Within ML-DFT (r2SCAN), RhFe14Co in P63mc is found to have a predicted band gap of 0.00 eV. ZnS0.1875Te0.8125/In0.625Al0.375As on GaSb(001) was studied in ML-HSE06 + SOC (remark: this method failed a lab check), where its hole barrier from the first layer into the second equals -0.05 eV.